Machine-learning estimates, not calculations

We ran ML-HSE06 on the Mo_Si-Fe_i complex in 3C-SiC (F-43m) and found that its fixed-charge binding energy (q = +2) is 0.18 eV.
We ran surrogate HSE06 on P at a site normally held by Hf in the first coordination shell of substitutional Mo on the Hf site in monoclinic HfO2 and found that its binding energy (attraction positive) for Mo_Hf(-1) + P_Hf(-3) → Mo_Hf–P_Hf(-4) is -0.16 eV.
We ran ML-predicted HSE06 on Sr at a site normally held by Al and one Ge atom in place of a host Al atom side by side in alpha-Al2O3 (R-3c) and found that its binding energy (Fermi level at the valence band's top) is -0.19 eV.